Estimates, from a fitted model

Columns: ML-estimated c-axis length [Å]; ML-estimated Debye temperature θ_D [K]; ML-estimated atomic volume Ω [Å³]; ML-estimated enthalpy of formation ΔH_f [eV/at.]
NdFe0.85Nb0.15AsO (P4/nmm, No. 129) 9.61, 308, 17.0, -1.97
NaSSeTb (R-3m, No. 166) 22.03, 271, 24, -2.02
As6Ca10O24Se (P-3, No. 147) 7.24, 435, 13.9, -2.60
Gd2SnSr2 (P4/mbm, No. 127) 6.83, 186, 36, -0.51
Hf2O3 (hafnium sesquioxide) (P-3m1, No. 164) 8.77, 419, 12.2, -3.37
PtCoH24C6N6F6 (P6322, No. 182) 8.20, 313, 8.7, -0.64
K3Nb2O8P (P-3m1, No. 164) 8.27, 353, 15.4, -2.64
In2LuO2 (I4/mmm, No. 139) 17.18, 234, 17.7, -2.07